# Learned estimates of DFT results for possibly hypothetical materials (not calculations)

We ran ML-r2SCAN on Y₂Ge₃O₃N₄ [P6₃] (remark: without LO-TO splitting) and found that its highest zone-center phonon is 889 cm-1.
When ruthenium aluminide (110) bonded to Ti-terminated Ti₂SC (0001) (211 MAX type) is calculated with ML-r2SCAN+rVV10 (remark: this method failed a lab check), the work of separation is 4.76 J/m².
We ran ML-r2SCAN+rVV10 on Cmme Pb2OClF(010) on P-3m1 La2O3(01-11), fit 4 (remark: this method failed a lab check) and found that its work of separation is 0.47 J/m².
We ran ML-r2SCAN on Co₄LaCa [Immm] and found that its predicted band gap is 0.00 eV.
We ran ML-r2SCAN on an InIrV₄(1 1 1) slab [F4̄3m] and found that its surface energy is 2.40 J/m2.
We ran ML-HSE06 on Cu3TaO4 [I-42m] and found that its electronic permittivity is 4.89.
We ran an ML model of a dielectric-dependent hybrid + SOC on the interface of β-AlGa₀.₅In₀.₅O₃ with β-In₀.₅Al₁.₅O₃, strained to β-In₀.₂₅Ga₁.₇₅O₃ (010) (remark: this method failed a lab check) and found that its electron barrier from the first layer into the second is 0.75 eV.
When melt-quenched amorphous GaTeSe (atomic ratio Ga:Te:Se = 27:55:18) is calculated with ML-r2SCAN with HSE06's shift (remark: a learned potential made the glass; this method failed a lab check), the predicted Tauc gap is 0.81 eV.